Values estimated by a neural network for known or invented materials:

CeRh3B2 (P6/mmm) by ML-DFT-r2SCAN -> predicted band gap 0.00 eV
SrZn15S16 (P3m1) by ML-TASK -> predicted band gap 3.62 eV
Cu3Zn4Al2 (#115) by ML-DFT-r2SCAN -> predicted band gap 0.00 eV
Ti3Rh4Al8 (#65) by ML-DFT-r2SCAN -> predicted band gap 0.00 eV